None of the values below was calculated or measured; each is a machine-learned estimate of what the named method would yield. Some random noise has been added.

Property: interfacial segregation energy (energy at the preferred interface site, taking the semiconductor interior as zero); system: Be substituting for Si at an interface site in the Cr/Si(111) stack (remark: an idealized interface); surrogate r2SCAN value: -2.1 eV.
In the case of an interstitial Li atom at the Si(110) face beneath a layer of Yb (remark: an idealized interface), the best-site segregation energy from surrogate r2SCAN is -0.37 eV.
Surrogate r2SCAN interfacial dopant segregation energy for an interface between Na (bcc) and SiGe(110) containing one Zn atom in place of a host Si atom (remark: an idealized interface): -1.0 eV.
With surrogate HSE06, the binding energy (neutral pair relative to its separate neutral parts, positive if bound) for a pair of adjacent defects in monolayer WS2 comprising Ta occupying one W site and the Br_S substitutional defect is 2.39 eV.
With the surrogate r2SCAN+rVV10 functional, the relaxed work of separation (cost per unit area of detaching the film, with the impurity on the more favourable face) for Ti-ended aluminium diboride-type TiB2(0001) coated with NiAl(110), with 8.0e14 B atoms per square centimetre at the boundary (remark: this method has passed no lab check, and failed one on pairs that react) works out to 4.26 J/m2.
Property: association energy (energy released on pairing, with all species neutral); system: C at a site normally held by Zn next to a single Ni interstitial in ZnTe; surrogate HSE06 value: 2.6 eV.
Checked the surrogate r2SCAN segregation energy for the Mo3Ge/Ge(111) heterointerface hosting a single Te atom replacing Ge (remark: an idealized interface) and got about -2.65 eV.
Going by surrogate HSE06, the binding energy (drop in energy from two distant neutral defects to one neutral pair) for substitutional Sb on the W site with the Cr_W substitutional defect as its nearest neighbour in monolayer WS2 should be about 1.1 eV.
Turning to a single In atom replacing Ge and the C interstitial in adjacent positions in the SiGe, ordered as zinc blende (the real alloy is random) lattice, the surrogate HSE06 binding energy (drop in energy from two distant neutral defects to one neutral pair) amounts to about 1.3 eV.
Note on Cl substituting for O as a nearest neighbour of B at a site normally held by Ti in anatase TiO2: neutral binding energy (referenced to the two isolated neutral defects, positive if pairing is favoured) with surrogate HSE06 is about 4.48 eV.
The predicted pairing energy (isolated neutral defects minus neutral pair, positive if bound) for a pair of adjacent defects in Ge (Fd-3m) comprising an extra Mn atom between lattice sites and the Ba_Ge substitutional defect, using surrogate HSE06, is 2.2 eV.
What does surrogate HSE06 give for the binding energy (cost of moving the two defects far apart, all species neutral) of one Ru atom in an interstitial position adjacent to a single N atom replacing O in SnO2? 3.3 eV.
System: the defect in silicon made by adding interstitial Zn to a single Ga4V defect (remark: all defects neutral); functional: surrogate HSE06; binding energy of the added interstitial: about 3.0 eV.
Surrogate r2SCAN+rVV10 predicts the separation energy per unit area (after relaxation, impurity kept on the side that minimizes the energy) for the Cu3Au(111)/IrO2(101) (rutile structure) stack with 9.2 atoms/nm² of F between the layers (remark: this method has passed no lab check, and failed one on pairs that react) to be about 2.03 J/m2.
